{"compound": "a-SiO2/a-HfO2 heterostructure with a ternary oxide interlayer of 75 cation% Nd and 25 cation% Sn", "method": "ML-DFT-r2SCAN", "remark": "a learned potential made the glass; this method failed a lab check; the HfO2 is largely crystalline", "ΔVth [V]": -0.462}
{"compound": "Al0.875Ga0.125P0.5625Sb0.4375/Ge on Si0.625Ge0.375(110)", "method": "ML-HSE06 with spin–orbit coupling", "remark": "this method failed a lab check", "valence band offset ΔEv (positive if lower in the second layer) [eV]": -0.68}